ML-r²SCAN gives the LaCu2–CdSe(000-1) interface an interfacial energy γ of -1.75 J m-2. ML-r²SCAN predicts that the ScNi2–GaAs(100) interface has an interfacial energy γ of 0.14 J m-2. ML-r²SCAN gives the NbH2–SiGe(100) interface an interfacial energy γ of 1.10 J m-2. ML-r²SCAN gives the Ir–O-terminated diamond(100) interface an interfacial energy γ of 1.49 J m-2. ML-r²SCAN predicts that the Au3Zn–Ge(100) interface has an interfacial energy γ of 0.57 J m-2. ML-r²SCAN gives La3S4 on GaN(0001) an interfacial energy γ of 1.47 J m-2. ML-r²SCAN predicts that the Sc3In–diamond(111) interface has an interfacial energy γ of 1.88 J m-2. ML-r²SCAN predicts that the Re–GaSb(110) interface has an interfacial energy γ of 1.40 J m-2. ML-r²SCAN gives the Sr5Si3–CdTe(001) interface an interfacial energy γ of -1.47 J m-2. ML-r²SCAN gives the IrSi–diamond(111) interface an interfacial energy γ of 3.32 J m-2. ML-r²SCAN gives the CuAl–ZnS(110) interface an interfacial energy γ of 0.79 J m-2. ML-r²SCAN gives the ZrSi–AlGaN2(000-1) interface an interfacial energy γ of 0.64 J m-2. ML-r²SCAN predicts that the Ta2AlC–ZnS(001) interface has an interfacial energy γ of 0.16 J m-2. ML-r²SCAN predicts that the Hf5Ge3–BP(110) interface has an interfacial energy γ of 1.06 J m-2. ML-r²SCAN predicts that the CaBi2–CdS(0001) interface has an interfacial energy γ of -1.23 J m-2. ML-r²SCAN gives the TaNi3–InAs(110) interface an interfacial energy γ of 1.05 J m-2. ML-r²SCAN gives the Zr2Rh–6H-SiC(0001) interface an interfacial energy γ of 0.81 J m-2. ML-r²SCAN gives the TiNi2Ga–ZnS(110) interface an interfacial energy γ of 0.49 J m-2. ML-r²SCAN gives Zn on H-terminated diamond(111) an interfacial energy γ of -0.50 J m-2. ML-r²SCAN gives the Hf2Ga–GaAs(110) interface an interfacial energy γ of 0.37 J m-2. ML-r²SCAN predicts that the YIr–In2AsP(001) interface has an interfacial energy γ of -0.48 J m-2. ML-r²SCAN gives the TaIr–InAlAs2(001) interface an interfacial energy γ of 1.19 J m-2. ML-r²SCAN predicts that the Pt5Ga3–Si(110) interface, with segregated H has an interfacial energy γ of -0.28 J m-2. ML-r²SCAN gives the Zr6FeAl2–ZnS(001) interface an interfacial energy γ of -0.64 J m-2. ML-r²SCAN predicts that the Au–GaP(100) interface has an interfacial energy γ of 0.66 J m-2. ML-r²SCAN predicts that the TaS2–ZnO(10-10) interface has an interfacial energy γ of 0.62 J m-2. ML-r²SCAN gives Zn on AlSb(110) an interfacial energy γ of 0.68 J m-2. ML-r²SCAN gives the Ta2C–Si(111) interface an interfacial energy γ of 1.21 J m-2. ML-r²SCAN predicts that the HfN–O-terminated diamond(111) interface has an interfacial energy γ of -6.11 J m-2. ML-r²SCAN predicts that Y3Ge5 on ZnS(001) has an interfacial energy γ of -0.72 J m-2. ML-r²SCAN predicts that YGa6 on AlN(000-1) has an interfacial energy γ of 1.53 J m-2. ML-r²SCAN predicts that the Au3Cu–AlN(0001) interface has an interfacial energy γ of 1.76 J m-2.